Learned estimates of DFT results for real and hypothetical materials (not first-principles results):

ML-r2SCAN meta-GGA run on Cd3Zr/a-Al2O3 stack (remark: a learned potential made the glass) finished: W_sep (unrelaxed) = 0.87 J/m²
ML-HSE06 hybrid DFT run on ZnZr(SO4)3 in R3c finished: high-frequency relative permittivity = 2.54
ML-r2SCAN+rVV10 run on Mo8TcS15 (10-11) surface in P3m1, from the bulk band edges finished: ionization potential = 5.30 eV
ML-r2SCAN meta-GGA run on ZnMg2N2 in P-3m1, Zn and Mg on each other's sites, charge: 0 finished: defect formation energy E_form of a closely spaced antisite pair = 0.63 eV